# Properties predicted by machine learning for materials that may not exist

TiCo₆In [R3] | ML-r²SCAN | interband ε2 at 0.5 eV 72
YZrMn₄ [F4̄3m] | ML-r²SCAN | interband ε2 at 0.5 eV 52
WRh₂Pd [Amm2] | ML-r²SCAN | interband ε2 at 0.5 eV 62
Ni3Sb2 [Ibam] | ML-r²SCAN | interband ε2 at 0.5 eV 69
NbAl₉Co₆Si₃Pt₁₂W₃ [P4̄m2] | ML-r²SCAN | interband ε2 at 0.5 eV 37.4
Ni₂Hg₉S₆ [P6̄2m] | ML-r²SCAN | interband ε2 at 0.5 eV 7.6
Sr2PdPt [Amm2] | ML-r²SCAN | interband ε2 at 0.5 eV 38.0
Sr₂LaAg₅Hg₂PbAu₁₀ [I4̄m2] | ML-r²SCAN | interband ε2 at 0.5 eV 86